Machine-learning estimates, not calculations

estimated HSE06 gives a single Pd atom replacing C and Zn occupying one Si site side by side in 4H-SiC (space group P63mc) a fixed-charge binding energy (q = +2) of 3.15 eV.